Task: estimate the ML-HSE06 hybrid DFT result for the point defect Sn_{N} in orthorhombic Sn2(CN2)N2 in Aea2, no. 41 (remark: further charges may be stable).
Answer: (0/-) thermodynamic transition level above the valence band edge 2.06 eV

Q: What does ML-r2SCAN+rVV10 with HSE06 band edges give for Pd(111) on BeAl2O4(101) (olivine structure)?
A: The electron Schottky barrier is 5.28 eV.

Task: estimate the ML-r2SCAN+rVV10 result for Bi16Pd21Au3S16 in Pca21.
Answer: E_form -0.39 eV/atom

Task: estimate the ML-r2SCAN on a learned potential's paths result for W vacancy migration in cubic MgW7 in Im-3m, no. 229 (path: the easiest).
Answer: migration energy barrier 2.28 eV

Q: What does ML-r2SCAN meta-GGA give for monoclinic Zn12Sr5Al in Cm, no. 8?
A: The electrical resistivity at 300 K is 65 micro-ohm cm.

Task: estimate the ML-r2SCAN meta-GGA result for hexagonal TaIn2 in P6422, no. 181.
Answer: E_form 0.14 eV/atom

Task: estimate the ML-r2SCAN meta-GGA result for LaGe2(SO4)4 in C2/m (at 300 K).
Answer: isotopically pure lattice thermal conductivity 1.13 W m-1 K-1

Q: What does ML-r2SCAN meta-GGA give for orthorhombic Cs2PrF5(100) surface in Pnma, no. 62?
A: The surface energy per unit area is 0.29 J/m^2.